Output of a DFT surrogate for known or invented materials.

ML-DFT (r2SCAN) run on Gd₂Ru₃H (I4/m) finished: estimated band gap = 0.00 eV
ML-r²SCAN+rVV10 on a learned potential's paths run on KNaTe (P4/nmm), migration of the sodium interstitial, ion charge: 1, path: the easiest finished: diffusion energy barrier = 0.33 eV
ML-DFT (r2SCAN) run on Rb₃CaMg₂F₉ (P3̄m1) finished: valence-band hole effective mass = 7.8 mₑ
ML-r²SCAN with HSE06 band edges run on TiNi₂Ga in contact with AlGaN₂(101̄0) (remark: this method failed a lab check) finished: n-type Schottky barrier = 1.61 eV
ML-r²SCAN+rVV10 run on amorphous La54Nb46 oxide (remark: a learned potential made the glass) finished: Young's modulus (Y) = 77 GPa
ML-DFT (r2SCAN) run on Dy4O5S (P-3m1) finished: bulk modulus = 147 GPa
ML-r²SCAN with HSE06's shift run on amorphous BSiAlOx (B:Si:Al = 62:20:18) (remark: a learned potential made the glass; this method failed a lab check) finished: estimated E_Tauc = 7.50 eV
ML-DFT (r2SCAN) run on Mn2PtZn (F-43m) finished: Drude plasma frequency = 4.53 eV